Rough figures, taken from calculations and perturbed at random.

We report the approximate r²SCAN+rVV10 with HSE06 band edges valence band offset of AgScO$_2$ with respect to BaTiSi$_3$O$_9$ for R-3m AgScO2(0001) on P-6c2 BaTiSi3O9(0001) as about 1.77 eV.
For the valence band offset of SrBi$_2$Ta$_2$O$_9$ with respect to HfO$_2$ of strontium bismuth tantalate (100) (Cmc2$_1$)/hafnium oxide (001) (P4$_2$/nmc), approximate r²SCAN+rVV10 with HSE06 band edges yields about 0.5 eV.
This section concerns SrCaSn(100) (Pnma)/zinc antimonate (101) (P4$_2$/mnm), whose valence band offset of SrCaSn with respect to ZnSb$_2$O$_6$ in approximate r²SCAN+rVV10 with HSE06 band edges is 2.4 eV.
Q: What is the approximate r²SCAN+rVV10 with HSE06 band edges valence band offset of ZnIn$_2$Se$_4$ with respect to BaTiO$_3$ for zinc indium selenide (100) (I-4)/barium titanate (100) (Amm2)? A: about 0.7 eV.
The valence band offset of NaH with respect to BeS that approximate r²SCAN+rVV10 with HSE06 band edges assigns to sodium hydride (100) (Fm-3m)/beryllium sulfide (110) (F-43m) is about 0.2 eV.
This section concerns P-3m1 CaMg2As2(0001) on P-4m2 Ga2AsP(100) [zincblende (110)], whose valence band offset of CaMg$_2$As$_2$ with respect to Ga$_2$AsP in approximate r²SCAN+rVV10 with HSE06 band edges is -0.54 eV.
For Ca$_3$PN(110) (Pm-3m)/RbTbSe$_2$(10-14) (R-3m) (remark: 4f levels left out), the approximate r²SCAN+rVV10 with HSE06 band edges valence band offset of Ca$_3$PN with respect to RbTbSe$_2$ is about 3.12 eV.
With exchange and correlation described by approximate r²SCAN+rVV10 with HSE06 band edges, the valence band offset of ZrS$_3$ with respect to InAs for zirconium trisulfide (001) (P2$_1$/m)/indium arsenide (110) (F-43m) is about -1.27 eV.
Using approximate r²SCAN+rVV10 with HSE06 band edges, we find that the valence band offset of GaSb with respect to Ag$_2$BaS$_2$ for gallium antimonide (111)A (F-43m)/Ag$_2$BaS$_2$(0001) (P-3m1) is 1.55 eV.
With approximate r²SCAN+rVV10 with HSE06 band edges, the valence band offset of Sr$_3$P$_4$ with respect to Ag$_2$ZnSnS$_4$ for Sr$_3$P$_4$(110) (Fdd2)/silver zinc tin sulfide (110) (I-42m) is 0.3 eV.
The approximate r²SCAN+rVV10 with HSE06 band edges valence band offset of CdAs$_2$ with respect to BN for cadmium diarsenide (100) (I4$_1$22)/boron nitride (0001) (P6$_3$/mmc) is 2.8 eV.
